Machine-learning estimates, not calculations

crystal	functional	remark	work per unit area to separate the interface into two free surfaces [J/m^2]
tetragonal CaMoO4(001)/HfO2(100) (Pca21) junction	estimated r2SCAN+rVV10	-	2.23
orthorhombic FeAl6(111)/cubic V3Sb(100) junction	estimated r2SCAN+rVV10	-	3.62
orthorhombic Cu3Al(100)/rhombohedral RbLuS2(10-14) junction	estimated r2SCAN+rVV10	this method failed a lab check: work of separation	0.7
Fd-3m Si(110) on R-3m NaN3(11-20)	estimated r2SCAN+rVV10	-	0.86
cubic LuMg(100)/tetragonal BaO2(001) junction	estimated r2SCAN+rVV10	this method failed a lab check: work of separation	7.93
cubic LaMg2(100)/cubic NaBr(110) junction	estimated r2SCAN+rVV10	this method failed a lab check: work of separation	0.67
cubic Fe(110)/trigonal MgBr2(0001) junction	estimated r2SCAN+rVV10	this method failed a lab check: work of separation	0.22
cubic ThGe(100)/W(100) (Pm-3n) junction	estimated r2SCAN+rVV10	-	3.45